Estimated by a model fitted to DFT

Fm-3m LaBi(100) on P42/mnm MgF2(100) was studied in ML-predicted r²SCAN+rVV10 (remark: this method failed a lab check: work of separation), where its ideal work of separation (W_sep) equals 0.7 J/m2.